* Si(110) covered by HfOs, with interfacial Hf: ML-r2SCAN meta-GGA interface energy E_int 0.55 J m-2